formula, symmetry, theory, effective mass of electrons along the crystallographic c axis [m_e]
orthorhombic ordered Rb0.5K0.5GeF3, #38, ML-r2SCAN meta-GGA, 1.23
orthorhombic PdCs2Po2, #71, ML-r2SCAN+rVV10, 4.4
orthorhombic rubidium platinum selenide Rb2PtSe2, #71, ML-r2SCAN+rVV10, 7.9
GdTiO3, Pnma, ML-r2SCAN+U, 2.72
AgBiCr2O8, I-4, ML-r2SCAN meta-GGA, 5.8
trigonal ordered Mg0.2Zn0.8Se, #156, ML-r2SCAN meta-GGA, 0.167
triclinic francium silver cadmium bromide FrAgCd2Br6, #2, ML-r2SCAN+rVV10, 0.37
NaPuBr4, C2/m, ML-r2SCAN+rVV10, 12.7